Surrogate-model predictions:

ML-r²SCAN+rVV10 run on As22Te36Se18S24 glass (at.%) (remark: a learned potential made the glass) finished: average nearest-neighbor bond length = 2.499 Å